Neural-network predictions for materials that may not exist.

Compound & Symmetry & Case & Theory & Remark & Result \\
\hline
chalcopyrite magnesium germanium diarsenide & - & Cr substitutional on Mg (Cr$_{\mathrm{Mg}}$) & ML-HSE06 & further charges may be stable & transition level ε(+1/0) measured from the VBM 0.10 eV \\
IrPd4ZnGe & P4/mmm & (100) surface & ML-r2SCAN & - & surface formation energy 1.60 J m-2 \\
BaTi$_{6}$Pt$_{12}$ & #166 & - & ML-r2SCAN & - & estimated band-gap energy 0.00 eV \\
Ca$_{2}$Sr$_{2}$AsPH$_{2}$ & #11 & - & ML-r2SCAN & - & r2SCAN high-frequency relative permittivity 6.52 \\
RbSbICl$_{3}$ & #2 & (1-10) surface & ML-r2SCAN+rVV10 & - & ionization potential 6.44 eV \\
interface between V(110) and layered boron nitride-structured BN(0001) & - & - & ML-r2SCAN+rVV10 & this method failed a lab check & work of separation (WoS) 0.92 J m-2 \\
cubic CaO(100) on orthorhombic Zn$_{2}$PN$_{3}$(100) & - & - & ML-r2SCAN+rVV10 with HSE06 band edges & - & valence band offset ΔE$_{v}$ (positive if lower in the substrate) -0.96 eV \\
Fe$_{4}$VGe & #123 & (110) surface & ML-r2SCAN & - & E$_{vac}$ − E$_{F}$ 4.66 eV \\